Surrogate-model predictions

Crystal, Theory, Remark, Work of separation [J m-2]
hexagonal actinium chloride (10-10) covered by orthorhombic copper germanide (100), ML-predicted r2SCAN+rVV10, this method failed a lab check: work of separation, 0.33
tetragonal TaNi2(001) covered by hexagonal aluminum diboride (10-11), ML-predicted r2SCAN+rVV10, -, 3.76
P4/mmm MnAl(001) on Pm-3m LaCd(111), ML-predicted r2SCAN+rVV10, -, 2.35
hexagonal titanium(0001) covered by rhombohedral nickel carbide (11-23), ML-predicted r2SCAN+rVV10, -, 5.9